Values estimated by a neural network for real and hypothetical materials

Calculations on rhombohedral Sb2FeInO6 (R3, no. 146) with ML-r²SCAN+U yield a Θ_D of 309 K.
Calculations on Ir2RhCu (C2/m) with ML-r²SCAN yield a Θ_D of 411 K.
With ML-r²SCAN, we obtain for orthorhombic PtCu4Co4InAl6 (Amm2, no. 38) a Θ_D of 443 K.
Calculations on monoclinic calcium zirconium oxide (Ca2Zr6O13) (C2/m, no. 12) with ML-r²SCAN yield a Θ_D of 474 K.
Calculations on trigonal Cr4Nb6P2CN5 (P-31m, no. 162) with ML-r²SCAN yield a Θ_D of 636 K.
With ML-r²SCAN, we obtain for DyNSb (Pnma) a Θ_D of 265 K.
With ML-r²SCAN, we obtain for tetragonal Au4Ag4Co3Cd2ZnZr2 (P-4m2, no. 115) a Θ_D of 239 K.
Calculations on Ti2MnFePt2Ni2 (P-4m2) with ML-r²SCAN yield a Θ_D of 325 K.
With ML-r²SCAN, we obtain for cubic Sr3Ru intermetallic (Pm-3n, no. 223) a Θ_D of 161 K.
With ML-r²SCAN+U+rVV10, we obtain for Mn(N2H5)2(SO4)2 (P-1) a Θ_D of 478 K.
Calculations on monoclinic Ni2CoMg4Sb6O24 (C2/c, no. 15) with ML-r²SCAN+U yield a Θ_D of 563 K.
Calculations on rhombohedral lithium bismuth oxide (Li7BiO6) (R3, no. 146) with ML-r²SCAN yield a Θ_D of 536 K.